Estimated by a model fitted to DFT

Calculations on tetragonal Pt₃Ge(101) on a rhombohedral SrCN₂(01-12) substrate with ML-r²SCAN+rVV10 (remark: this method failed a lab check: work of separation) yield a W_sep of 0.9 J/m².
With ML-r²SCAN+rVV10, we obtain for Imma Zn2SnO4(100) [spinel (110)] on Fm-3m Cs2GeF6(110) a W_sep of 0.9 J/m².
With ML-r²SCAN+rVV10, we obtain for Pm-3m ZrRh3(100) on Fm-3m HoS(100) a W_sep of 2.99 J/m².
Calculations on trigonal CaZn₂As₂(0001) on a cubic AlAs(111)A substrate with ML-r²SCAN+rVV10 yield a W_sep of 1.26 J/m².
With ML-r²SCAN+rVV10, we obtain for hexagonal Tm(0001) on an A15 Nb₃Te(100) substrate a W_sep of 3.03 J/m².
With ML-r²SCAN+rVV10, we obtain for cubic PbSe(100) on an orthorhombic Na₂PtO₂(010) substrate a W_sep of 0.75 J/m².
With ML-r²SCAN+rVV10, we obtain for tetragonal CrO₂(100) on a cubic CoSi(100) substrate a W_sep of 2.18 J/m².
Calculations on orthorhombic ScAlN₂(010) [wurtzite (10-10)] on an orthorhombic FeP₂(010) substrate with ML-r²SCAN+rVV10 yield a W_sep of 2.38 J/m².
With ML-r²SCAN+rVV10, we obtain for hexagonal NbN(10-10) on a cubic Nb₃Sn(100) substrate a W_sep of 2.81 J/m².
With ML-r²SCAN+rVV10, we obtain for the MoSi₂(001)–Pd(001) interface (remark: this method has passed no lab check, and failed one on pairs that react) a W_sep of 4.85 J/m².
With ML-r²SCAN+rVV10, we obtain for I4/mmm Pt2Si(100) on Fm-3m Au(111) a W_sep of 2.53 J/m².
With ML-r²SCAN+rVV10, we obtain for hexagonal Zr₅Ge₃(0001) on a SnSe(100) (Pnma) substrate (remark: this method failed a lab check: work of separation) a W_sep of 2.16 J/m².
Calculations on Pm-3m TbMg(111) on I4/mmm TiGa3(001) with ML-r²SCAN+rVV10 yield a W_sep of 2.67 J/m².
Calculations on trigonal GeO₂(10-11) on an antifluorite Na₂Te(110) substrate with ML-r²SCAN+rVV10 yield a W_sep of 1.23 J/m².
With ML-r²SCAN+rVV10, we obtain for tetragonal Cu₂S(101) on a tetragonal LaCuOS(001) substrate a W_sep of 1.25 J/m².
Calculations on Cmcm CrB(010) on Pmn21 Cu3AsS4(010) with ML-r²SCAN+rVV10 (remark: this method failed a lab check: work of separation) yield a W_sep of 2.84 J/m².
Calculations on P63/mcm Zr5Ge3(10-10) on Fm-3m Co2MnAl(110) with ML-r²SCAN+rVV10 yield a W_sep of 3.74 J/m².
Calculations on cubic HfRu(110) on a cubic ScAl₃(110) substrate with ML-r²SCAN+rVV10 yield a W_sep of 3.31 J/m².
Calculations on hexagonal Ta₄AlC₃(0001) on a CaCu5-type ThIr₅(10-10) substrate with ML-r²SCAN+rVV10 yield a W_sep of 5.49 J/m².
Calculations on Pt(111) on SiO2(100) (rutile structure) with ML-r²SCAN+rVV10 (remark: this method failed a lab check: a work of adhesion's change between two substrates) yield a W_sep of 0.4 J/m².
Calculations on tetragonal Ta₂Si(112) on an orthorhombic SrCaSn(001) substrate with ML-r²SCAN+rVV10 (remark: this method failed a lab check: work of separation) yield a W_sep of 2.09 J/m².
Calculations on hexagonal Nb₂GaC(0001) on a hexagonal AlB₂(0001) substrate with ML-r²SCAN+rVV10 yield a W_sep of 6.86 J/m².
With ML-r²SCAN+rVV10, we obtain for Pbcn MgTe2O5(001) on Fd-3m Lu2Sn2O7(110) a W_sep of 0.76 J/m².
With ML-r²SCAN+rVV10, we obtain for cubic RuSi(100) on an antifluorite Na₂O(111) substrate a W_sep of 0.93 J/m².
With ML-r²SCAN+rVV10, we obtain for P-3m1 ZrTe2(0001) on Pm-3m KMnF3(111) (remark: this method failed a lab check: work of separation) a W_sep of 0.26 J/m².
With ML-r²SCAN+rVV10, we obtain for Fm-3m Al(100) on Pnma IrGe(011) a W_sep of 2.5 J/m².
Calculations on CrSi2-type NbGe₂(0001) on a tetragonal Cu₂HgSiTe₄(001) substrate with ML-r²SCAN+rVV10 (remark: this method failed a lab check: work of separation) yield a W_sep of 1.27 J/m².
With ML-r²SCAN+rVV10, we obtain for tetragonal LaCuOSe(100) on a cubic InP(100) substrate a W_sep of 0.94 J/m².
Calculations on WC-type ZrTe(10-10) on an orthorhombic CoGe₂(110) substrate with ML-r²SCAN+rVV10 yield a W_sep of 1.08 J/m².
Calculations on hexagonal MoC(10-10) on a monoclinic BiSe₂(100) substrate with ML-r²SCAN+rVV10 (remark: this method failed a lab check: work of separation) yield a W_sep of 1.74 J/m².
Calculations on hexagonal Be(0001) on a face-centered cubic Pd(111) substrate with ML-r²SCAN+rVV10 yield a W_sep of 4.77 J/m².
Calculations on WC-type ZrTe(10-11) on a cubic V₃Sb(100) substrate with ML-r²SCAN+rVV10 yield a W_sep of 2.83 J/m².